Estimates, from a fitted model

ML-estimated electron affinity [electron-volts]
AgGaHg2Se4, 4.88
Mg0.99Zn0.01O, -0.29
K3EuMn3F12, 3.32
K0.97Rb0.03Cl, 0.60
CdGeK2Se4, 3.48
cubic CsCa0.99Tm0.01Br1.8I1.2 (Pm-3m, No. 221), 1.21
Br3GeH5N2Sn, 3.36
potassium auride (KAu), 2.02